Estimates, from a fitted model

compound | ML-estimated total thermal conductivity [W/(m K)]
K2WCl8: 0.73
Ag3VS4: 0.82
CuInSCl2 (space group #63): 1.24
CrGeSe3: 2.78
Nd3Zn2I9Cl4: 0.53
K3LiMo2O8: 1.67
Zr0.4Ti0.6CoSb: 13.0
CdSe3F: 0.89
Cs3Bi2Cl3F6: 0.427
LiTm(WO4)2 (space group #15): 2.81
In0.04Al0.96N: 35.0
KNa6Pd3Cl13: 1.23
NaY0.82Lu0.18F4 (space group I41/a): 3.94
Nd6YZr6TaO25: 1.45
BaPb(PO4)2: 2.43
Cs5Li2Cl7: 0.60
Mg3MoO6: 4.57
Zn2ReS4 (space group #11): 2.33
Ga2In: 56
Y3Zn2Ag2Sb3Pd3: 10.0
Nd2Ge2O7 (neodymium pyrogermanate) (space group #76): 1.93
NaGaS2: 3.50
B6Ir21Sb2: 11.5
Al5HgSe: 12.1
Zn2Si (space group #225): 12.2
Br2O5 (dibromine pentoxide): 2.19
CeOSbS2 (space group #129): 0.96
TaFe1.1286Nb0.0114Te3: 1.89
Lu3Ga5O12 (lutetium gallium garnet): 7.4
BiPSe3 (space group #62): 0.84
Al6Au: 53
LiAgTe: 0.92